# ML estimates for real and hypothetical materials (not first-principles results)

The (100) surface of Li6MgCl8 (space group P-42m) was studied in ML-r2SCAN, where its ionization energy equals 7.68 eV.
Within ML-r²SCAN+rVV10 with HSE06 band edges, a tungsten (110) coating on disilicon dinitride oxide (110) (sinoite type) is found to have an n-type barrier height of 3.85 eV.
HoMnPS (space group Pmn2$_1$, orthorhombic) was studied in ML-r²SCAN+rVV10, where its bulk modulus B$_0$ equals 79 GPa.
Er1 F12 K6 Tb1 (space group P$\bar{1}$) was studied in ML-r2SCAN, where its valence-band hole effective mass equals 34 m_0.